Estimated by a model fitted to DFT

ML-predicted HSE06 hybrid DFT gives an O–S defect pair (O_Zr–S_O) in monoclinic ZrO2 a binding energy (positive if they attract) (O_Zr(-2) + S_O(0) → O_Zr–S_O(-2)) of 2.25 eV.
ML-estimated HSE06 hybrid DFT gives Be on Zn's site next to Mn on Zn's site in ZnTe (space group F-43m) a binding energy (positive if they attract) (Be_Zn(0) + Mn_Zn(0) → Be_Zn–Mn_Zn(0)) of 0.11 eV.
surrogate HSE06 hybrid DFT predicts that interstitial O next to interstitial vanadium (V, which isn't a vacancy) in α-Al2O3 (space group R-3c) has a binding energy (positive if they attract) (O_i(-2) + vanadium_i(-1) → O_i–vanadium_i(-3)) of 0.17 eV.
surrogate HSE06 hybrid DFT gives Mo on Hf's site next to Sn on Hf's site in monoclinic HfO2 (space group P21/c) a binding energy (positive if they attract) (Mo_Hf(0) + Sn_Hf(-2) → Mo_Hf–Sn_Hf(-2)) of 0.12 eV.
ML-predicted HSE06 hybrid DFT gives a W–Y defect pair (W_In–Y_In) in ZnGaInO4 (space group P2/m) (an ordered alloy) a binding energy (positive if they attract) (Fermi level at the valence band's top) of 0.15 eV.
ML-predicted HSE06 hybrid DFT predicts that a Nb–N defect pair (Nb_Ga–N_i) in wurtzite GaN (space group P63mc) has a binding energy (positive if they attract) (Nb_Ga(+1) + N_i(0) → Nb_Ga–N_i(+1)) of 1.87 eV.
ML-predicted HSE06 hybrid DFT predicts that a Cl–Sb defect pair (Cl_O–Sb_Mg) in MgO (space group Fm-3m) has a binding energy (positive if they attract) (Cl_O(+1) + Sb_Mg(-1) + e⁻ → Cl_O–Sb_Mg(-1)) of 1.05 eV.
ML-HSE06 hybrid DFT gives a Fe–La defect pair (Fe_Sc–La_Sc) in cubic Sc2O3 (space group Ia-3) a binding energy (positive if they attract) (Fe_Sc(+1) + La_Sc(0) → Fe_Sc–La_Sc(+1)) of 0.35 eV.
ML-HSE06 hybrid DFT predicts that a Hf–Se defect pair (Hf_La–Se_O) in hexagonal La2O3 has a binding energy (positive if they attract) (Hf_La(-1) + Se_O(0) → Hf_La–Se_O(-1)) of 0.88 eV.
surrogate HSE06 hybrid DFT predicts that a P–Y defect pair (P_Si–Y_Si) in Si2N2O (space group Cmc21) has a binding energy (positive if they attract) (P_Si(+1) + Y_Si(0) → P_Si–Y_Si(+1)) of 0.66 eV.
estimated HSE06 hybrid DFT predicts that a Mg–Nb defect pair (Mg_Al–Nb_Al) in 2H-AlN has a binding energy (positive if they attract) (Fermi level at mid-gap) of 1.13 eV.
ML-estimated HSE06 hybrid DFT predicts that Mo on In's site next to Sb on In's site in bixbyite In2O3 (space group Ia-3) has a binding energy (positive if they attract) (Mo_In(+3) + Sb_In(+2) → Mo_In–Sb_In(+5)) of -1.88 eV.